# Neural-network predictions for materials that may not exist

Calculations on NaCl(100) [Fm-3m] deposited on Ag2BaSnSe4(001) [I222] with ML-r2SCAN+rVV10 with HSE06 band edges yield a valence offset (film less substrate) of -3.2 eV.
Calculations on InMg2CuS4 (No. 82) with ML-r2SCAN meta-GGA yield an electronic permittivity of 5.4.
With ML-r2SCAN on a learned potential's paths, we obtain for migration of the O vacancy in GaY3O6 (No. 36) (ion charge: -2, path: the easiest) a migration barrier of 0.8 eV.
Calculations on the YRh2(100) [Fd-3m]/InP(111)B [F-43m] interface with ML-r2SCAN+rVV10 with HSE06 band edges (remark: this method failed a lab check) yield an electron barrier of 0.4 eV.
Calculations on Si in dilute solid solution in Re (No. 194) with ML-r2SCAN meta-GGA yield a heat of solution from its element of 0.0 eV.
Calculations on In0.1875Al0.8125P/Al0.4375Ga0.5625As on GaAs(001) with ML-HSE06+SOC (remark: this method failed a lab check) yield an electron barrier from the first layer into the second of 0.5 eV.
Calculations on S on O's site in Ga4SiO8 (C2/m) with ML-r2SCAN with HSE06 band edges (remark: further charges may be stable) yield a transition level above valence band (0/-1) of 4.6 eV.
With ML-HSE06 on a learned potential's paths, we obtain for Ag migration by the interstitial mechanism in Ag2MgSiTe4 (I-42m) (charge: 1, path: the easiest) a migration barrier of 0.2 eV.
With ML-r2SCAN+rVV10, we obtain for a (1-30)-oriented PtIBr surface (No. 2) a surface energy of 0.2 J/m2.
With ML-r2SCAN+D3, we obtain for amorphous arsenic-antimony-tellurium-selenium (16 at.% As, 23 at.% Sb, 21 at.% Te and 40 at.% Se) (remark: a learned potential made the glass) a predicted gap without tail states of 1.2 eV.
With ML-r2SCAN+rVV10, we obtain for Ga2Ba5Te4As2Se7 (No. 8) a hole mass of 1.0 m_e.
With ML-HSE06 hybrid DFT, we obtain for interstitial Cu in BaF2 (Fm-3m) (remark: further charges may be stable) a transition level above valence band (+1/0) of 6.2 eV.
Calculations on the interface of Pb0.5Ba0.5SnO3 with KNbO3, coherently strained to (001)-oriented NdScO3 with an ML model of a dielectric-dependent hybrid+SOC (remark: this method failed a lab check) yield a hole barrier from the first layer into the second of 0.0 eV.
With ML-r2SCAN, without spin-orbit coupling, over all directions, we obtain for CaBaS2 (No. 194) a mean electron effective mass of 0.5 m_e.
With ML-r2SCAN+rVV10 with HSE06 band edges, we obtain for Pmmn TaNi3(001) on Cmce P(010) (remark: this method failed a lab check) an electron barrier of 0.3 eV.
Calculations on bilayer Nb2Te with ML-r2SCAN+rVV10 (remark: this method failed a lab check) yield a work of separation of 0.52 J/m².